Read every value below as a machine-learned estimate of what the stated method would give, not as a calculation or measurement. Some random noise has been added.

Within ML-estimated hybrid DFT (HSE06), the defect binding energy (pair and separate parts all uncharged, positive means bound) for the nearest-neighbour pair of an adsorbed Ru atom and an adsorbed W atom in monolayer MoSe2 comes to 2.8 eV.
For the binding energy (positive if they attract) (between neutral defects) of the (O_As–H_As) defect complex in cubic boron arsenide (F-43m, no. 216), ML-estimated hybrid DFT (HSE06) yields 1.5 eV.
ML-estimated hybrid DFT (HSE06) binding energy (positive if they attract) (between neutral defects) for molybdenum at an interstitial site complexed with silver at an interstitial site (Moᵢ–Agᵢ) in tetragonal GeO₂: 1.0 eV.
When Zn substituting for In complexed with an interstitial Zr atom in zinc blende InP is treated with ML-estimated hybrid DFT (HSE06), the pair binding energy (isolated defects minus complex) for neutral defects is 1.8 eV.
With ML-estimated hybrid DFT (HSE06), the binding energy (positive if they attract) (between neutral defects) for Bi on O's site next to interstitial Li in monoclinic ZrO2 (P21/c) is about 2.57 eV.
In the ML-estimated hybrid DFT (HSE06) description of a defect pair of the Na interstitial and the Mn interstitial in zinc-blende ZnS, the binding energy (positive if they attract) (between neutral defects) is about 1.0 eV.
Based on ML-estimated hybrid DFT (HSE06), the E_bind (neutral pair from neutral constituents, isolated defects minus complex) for the sulfur-vacancy pair (S(Se)–V(Zn)) in zinc-blende ZnSe is estimated at about 0.2 eV.
The short answer is that the ML-estimated hybrid DFT (HSE06) pairing energy (positive = bound) for neutral defects for Sb on O's site next to interstitial Ni in cubic Y2O3 (Ia-3) is 3.7 eV.
The ML-estimated hybrid DFT (HSE06) result for the complex binding energy for neutral pair from neutral constituents (> 0 is attractive) of a gold interstitial complexed with a carbon atom occupying an oxygen lattice site in zircon-type ZrSiO₄ is about 2.1 eV.
Evaluating the complex binding energy for neutral defects (positive = bound) for interstitial F next to interstitial Mn in ceria (CeO2) (Fm-3m) with ML-estimated hybrid DFT (HSE06) gives 2.5 eV.
Question: For the (Bi(Mo) + Cl(S)) complex in 2H-MoS2 (P6_3/mmc), what is the E_bind (positive = bound) for neutral pair from neutral constituents in ML-estimated hybrid DFT (HSE06)? Answer: about 2.1 eV.
The binding energy (neutral pair from neutral constituents, energy cost of separating the pair) obtained with ML-estimated hybrid DFT (HSE06) for nitrogen substituting for oxygen neighboring a copper interstitial (N_O–Cuᵢ) in cubic Y₂O₃ is about 4.17 eV.
The association energy (neutral pair from neutral constituents, isolated defects minus complex) obtained with ML-estimated hybrid DFT (HSE06) for a nearest-neighbor Cr_i–Nb_i pair in rutile (titania) is -0.2 eV.
ML-estimated hybrid DFT (HSE06) | As on O's site next to Be on Cu's site in Cu2O (Pn-3m) | association energy (isolated defects minus complex) for neutral pair from neutral constituents | 0.74 eV
Going by ML-estimated hybrid DFT (HSE06), the binding energy for neutral defects (positive means attraction) for a vacancy of In next to O on P's site in zinc-blende InP (F-43m) should be 2.3 eV.
Density functional theory with ML-estimated hybrid DFT (HSE06) puts the binding energy E_b (positive means attraction) for neutral defects for Bi on O's site next to Si on La's site in rhombohedral LaAlO3 (R-3c) at 7.5 eV.
